- amorphous Zr44B22Si20Al14 oxide: ML-r2SCAN (remark: a learned potential made the glass) low-frequency dielectric constant 11.5
- melt-quenched amorphous B<sub>0.44</sub>Al<sub>0.37</sub>Si<sub>0.19</sub>O<sub>1.59</sub>: ML-r2SCAN (remark: a learned potential made the glass) low-frequency dielectric constant 4.91
- melt-quenched amorphous Al<sub>0.56</sub>Hf<sub>0.25</sub>Sc<sub>0.16</sub>Si<sub>0.03</sub>O<sub>1.64</sub>: ML-r2SCAN (remark: a learned potential made the glass) low-frequency dielectric constant 12.7
- melt-quenched amorphous Ta<sub>0.39</sub>Hf<sub>0.39</sub>Nb<sub>0.16</sub>Lu<sub>0.06</sub>O<sub>2.25</sub>: ML-r2SCAN (remark: a learned potential made the glass) low-frequency dielectric constant 18.5
- amorphous Ta44Zn26Ge19Si11 oxide: ML-r2SCAN (remark: a learned potential made the glass) low-frequency dielectric constant 12.8
- melt-quenched amorphous In<sub>0.76</sub>Al<sub>0.17</sub>Si<sub>0.07</sub>O<sub>1.54</sub>: ML-r2SCAN (remark: a learned potential made the glass) low-frequency dielectric constant 14.1
- amorphous Sn73Hf27 oxide: ML-r2SCAN (remark: a learned potential made the glass) low-frequency dielectric constant 15.6
- melt-quenched amorphous Se-Ti (25 at.% Ti, balance Se): ML-r2SCAN (remark: a learned potential made the glass) low-frequency dielectric constant 16.6